Surrogate-model predictions (not calculations):

Y3Cu2Ag3Rh4 in P-62m, #189; ML-r2SCAN; electron-phonon resistivity at 300 K: 27.1 micro-ohm cm
CaIrZnGa in C2/m, #12; ML-PBEsol + spin-orbit coupling; electron-phonon resistivity at 300 K: 34.3 micro-ohm cm
Y10Cu8Si14Pd15 in I-4m2, #119; ML-PBEsol; electron-phonon resistivity at 300 K: 31.8 micro-ohm cm
LaVGe2 in P4/nmm, #129; ML-PBEsol + spin-orbit coupling; electron-phonon resistivity at 300 K: 82 micro-ohm cm
Sr5AgAu in P-31m; ML-r2SCAN; electron-phonon resistivity at 300 K: 47 micro-ohm cm
Fe2Si in Pnma, #62; ML-r2SCAN; electron-phonon resistivity at 300 K: 27.6 micro-ohm cm
ScSe in P63/mmc, #194; ML-r2SCAN; electron-phonon resistivity at 300 K: 59 micro-ohm cm
Ti2V2Al3 in Cmmm; ML-r2SCAN; electron-phonon resistivity at 300 K: 37.4 micro-ohm cm
NpC in Fm-3m, #225; ML-PBEsol; electron-phonon resistivity at 300 K: 41.1 micro-ohm cm
TiReB in Cmcm, #63; ML-PBEsol; electron-phonon resistivity at 300 K: 15.0 micro-ohm cm
Hf2TaHg in P4/mmm, #123; ML-r2SCAN; electron-phonon resistivity at 300 K: 28.3 micro-ohm cm
Sc4Pd2Ag in R-3m, #166; ML-PBEsol; electron-phonon resistivity at 300 K: 46.2 micro-ohm cm
Ca6Ni17W3 in P63/mmc; ML-PBEsol + spin-orbit coupling; electron-phonon resistivity at 300 K: 67 micro-ohm cm
BaSb2 in P21/m; ML-PBEsol + spin-orbit coupling; electron-phonon resistivity at 300 K: 114 micro-ohm cm
MgNbTe in P213, #198; ML-PBEsol + spin-orbit coupling; electron-phonon resistivity at 300 K: 81 micro-ohm cm
GePt in P4/mmm, #123; ML-PBEsol; electron-phonon resistivity at 300 K: 19.0 micro-ohm cm
Ba3La4Ru4 in I-43m, #217; ML-PBEsol + spin-orbit coupling; electron-phonon resistivity at 300 K: 157 micro-ohm cm
Tl2TaWO6 in R-3, #148; ML-r2SCAN; electron-phonon resistivity at 300 K: 28.8 micro-ohm cm
Nb2Mn3Si in P63/mmc, #194; ML-PBEsol; electron-phonon resistivity at 300 K: 92 micro-ohm cm
Y6Ag13TeAs5S in P4/mmm, #123; ML-PBEsol; electron-phonon resistivity at 300 K: 32.0 micro-ohm cm
Zr4As3P in R-3m, #166; ML-r2SCAN; electron-phonon resistivity at 300 K: 29.0 micro-ohm cm
Y2TeAs3 in P-3m1, #164; ML-r2SCAN; electron-phonon resistivity at 300 K: 44.5 micro-ohm cm
Ni3Si2 in P21/m, #11; ML-PBEsol; electron-phonon resistivity at 300 K: 19.0 micro-ohm cm
Mn2Al2Si2Pd3Au3 in R-3m, #166; ML-PBEsol + spin-orbit coupling; electron-phonon resistivity at 300 K: 22.7 micro-ohm cm
Na2Ag5Cd5 in R3m, #160; ML-r2SCAN; electron-phonon resistivity at 300 K: 10.9 micro-ohm cm
YNi2Bi2 in I4/mmm, #139; ML-r2SCAN; electron-phonon resistivity at 300 K: 39.6 micro-ohm cm
ZrSc3Sn5 in I4mm, #107; ML-r2SCAN; electron-phonon resistivity at 300 K: 37.8 micro-ohm cm
Y3Rh2Pt in P4/mmm; ML-PBEsol; electron-phonon resistivity at 300 K: 11.6 micro-ohm cm
Ba4Sr5Zn2 in P2/m; ML-PBEsol; electron-phonon resistivity at 300 K: 102 micro-ohm cm
ThAu2Si2 in I4/mmm, #139; ML-PBEsol + spin-orbit coupling; electron-phonon resistivity at 300 K: 30.0 micro-ohm cm
ScTiMn3Nb4Ge4 in P63mc; ML-PBEsol + spin-orbit coupling; electron-phonon resistivity at 300 K: 144 micro-ohm cm
LaPdSi3 in I4mm, #107; ML-r2SCAN; electron-phonon resistivity at 300 K: 22.2 micro-ohm cm